Surrogate-model predictions

{"compound": "m-HfO2", "system": "pair made of a Si atom occupying a Hf lattice site and interstitial Na (Si_Hf–Na_i)", "method": "ML-estimated hybrid DFT (HSE06)", "Eb (positive means attraction) for Fermi level at the host's own trapped hole's level [eV]": 0.29}
{"compound": "c-In2O3", "system": "pair made of a La atom occupying an In lattice site and a Sb atom occupying an In lattice site (La_In–Sb_In)", "method": "surrogate hybrid DFT (HSE06)", "Eb (positive means attraction) for neutral defects [eV]": 0.14}
{"compound": "diamond-cubic Ge", "space_group": "Fd-3m", "system": "pair made of substitutional Mg and substitutional Zn (Mg_Ge–Zn_Ge)", "method": "ML-predicted hybrid DFT (HSE06)", "Eb (positive means attraction) for Mg_Ge^{-2} + Zn_Ge^{-2} + 2 h⁺ ⇌ (Mg_Ge–Zn_Ge)^{-2} [eV]": -0.26}
{"compound": "wurtzite GaN", "space_group": "P63mc", "system": "Ba on Ga's site next to Ni on Ga's site", "method": "ML-estimated hybrid DFT (HSE06)", "Eb (positive means attraction) for Fermi energy at mid-gap [eV]": -0.01}
{"compound": "zinc-blende GaAs", "space_group": "F-43m", "system": "Mn on Ga's site next to N on As's site", "method": "ML-estimated hybrid DFT (HSE06)", "Eb (positive means attraction) for Mn_Ga^{0} + N_As^{0} ⇌ (Mn_Ga–N_As)^{0} [eV]": 0.37}
{"compound": "wurtzite AlN", "system": "pair made of a Ba atom occupying an Al lattice site and interstitial Cr (Ba_Al–Cr_i)", "method": "surrogate hybrid DFT (HSE06)", "Eb (positive means attraction) for Fermi energy at the valence band edge [eV]": -0.11}
{"compound": "ZnGaInO4", "space_group": "P2/m", "system": "pair made of a Na atom occupying a Zn lattice site and a Sn atom occupying a Ga lattice site (Na_Zn–Sn_Ga), an ordered alloy", "method": "ML-hybrid DFT (HSE06)", "Eb (positive means attraction) for Na_Zn^{-1} + Sn_Ga^{+1} ⇌ (Na_Zn–Sn_Ga)^{0} [eV]": 0.41}
{"compound": "m-ZrO2", "system": "pair made of a Ba atom occupying a Zr lattice site and a Nb atom occupying a Zr lattice site (Ba_Zr–Nb_Zr)", "method": "ML-predicted hybrid DFT (HSE06)", "Eb (positive means attraction) for neutral defects [eV]": 2.58}
{"compound": "MgO", "space_group": "Fm-3m", "system": "pair made of a Se atom occupying an O lattice site and a Sn atom occupying a Mg lattice site (Se_O–Sn_Mg)", "method": "surrogate hybrid DFT (HSE06)", "Eb (positive means attraction) for Se_O^{+2} + Sn_Mg^{+2} ⇌ (Se_O–Sn_Mg)^{+4} [eV]": -1.42}
{"compound": "3C-SiC", "system": "pair made of a F atom occupying a Si lattice site and a Se atom occupying a C lattice site (F_Si–Se_C)", "method": "estimated hybrid DFT (HSE06)", "Eb (positive means attraction) for Fermi energy at the valence band edge [eV]": -0.3}